Estimates for ideal, clean interfaces

Compound, Functional, Remark, Work of separation W_sep [J m-2]
YSi(111)/AuZn(110), ML-r2SCAN+rVV10, -, 2.15
Pb(111)/Ti-terminated Ti5Si3(0001), ML-r2SCAN+rVV10, "this method has passed no lab check, and failed one on pairs that react", 1.94
HfIr3(100)/NdTe(100), ML-r2SCAN+rVV10, -, 3.16
P63/mmc Dy(10-10) on C2/m Ga2O3(100), ML-r2SCAN+rVV10, this method failed a lab check: work of separation, 2.09
Mo5Si3(100)/ThGe(100), ML-r2SCAN+rVV10, -, 3.07
I41/amd WB(112) on Fm-3m Al(111), ML-r2SCAN+rVV10, -, 2.98
ZrTe(10-10)/KN3(112), ML-r2SCAN+rVV10, this method failed a lab check: work of separation, 0.27
Ti(0001)/Nd2O2S(0001), ML-r2SCAN+rVV10, this method failed a lab check: work of separation, 2.18